Machine-learning estimates (not first-principles results)

1. Ti2LiNaK2Ge2O10 in Pmm2: ML-r2SCAN square of the largest thickness-shear coupling factor k 4 %
2. HfCu2Pb2S5 in C2/m: ML-HSE06 predicted band gap with SOC 1.2 eV